Learned estimates of DFT results for real and hypothetical materials (not first-principles results):

Calculations on ScPdSb(100) deposited on Ca2SiO4(100) with ML-r2SCAN+rVV10 with HSE06 band edges yield a hole barrier from ScPdSb into Ca2SiO4 of 4.01 eV.